According to ML-r2SCAN, IrW deposited on Al₂O₃ (remark: a learned potential made the glass; this method failed a lab check) has an effective work function of 4.5 eV. At the ML-RPBE level, the (0 0 1) CuGe₂Nb surface (P4/nmm) shows an adsorption energy of H by RPBE of -0.1 eV. At the ML-HSE06 level, Ag₂Al₁₀In₃PtSr₃ (I4/mmm) shows an estimated band gap of 0.0 eV. According to ML-r2SCAN+rVV10 with HSE06 band edges, a P6̄m2 MoP(0001) contact on Pca2₁ HfO₂(210) (remark: this method failed a lab check) has an electron barrier of 2.0 eV. At the ML-r2SCAN level, Al₃NbTi₃ (R3) shows a plasma frequency of 1.9 eV. According to ML-r2SCAN+rVV10 with HSE06 band edges, Fm-3m BaF2(111) on Pnnm RuSb2(010), fit 3 has a valence offset (film less substrate) of -4.6 eV. According to ML-r2SCAN, a neutral vacant antimony site in Ga₇SbSe₂₀ (Cm) (Sb-rich chemical potentials) has a formation energy of 2.1 eV. At the ML-r2SCAN+rVV10 level, the Sr-terminated SrHfO₃(101)–Pd(111) interface (remark: this method failed a lab check) shows a work of separation of 1.2 J/m². According to ML-r2SCAN, Ba3Y2Mo2N2O10 (P4/nmm) (remark: without LO-TO splitting) has a highest zone-center phonon frequency of 1092 cm-1. At the ML-r2SCAN+rVV10 level, the (2 1 0) Ba₂H₄Ni surface (Pnma) shows a surface energy of 0.7 J/m2. At the ML model of the study of adsorption in HSE06 (starting from r2SCAN's structures) level, the (0 1 1) N₂Nb₂Zr surface (Immm) shows an adsorption energy of O by HSE06 of -2.6 eV. At the ML-PBEsol level, InLa₁₂Si₅ (Immm) shows a shear modulus of 22 GPa.